Estimates for ideal, clean interfaces

Formula & Method & Remark & Interface separation energy [J/m²] \\
\hline
hexagonal Zn(0001) grown on orthorhombic BaGeO$_{3}$(001) & surrogate r2SCAN+rVV10 & this method failed a lab check: work of separation & 0.73 \\
hexagonal Ni$_{3}$N(0001) grown on cubic SnTe(111) & surrogate r2SCAN+rVV10 & this method failed a lab check: work of separation & 1.73 \\
cubic LuPd(110) grown on cation-ordered rock-salt Li$_{3}$NbO$_{4}$(110) & surrogate r2SCAN+rVV10 & this method failed a lab check: work of separation & 1.2 \\
I4/mcm CuAl2(110) on Im-3m Li(110) & surrogate r2SCAN+rVV10 & - & 1.91 \\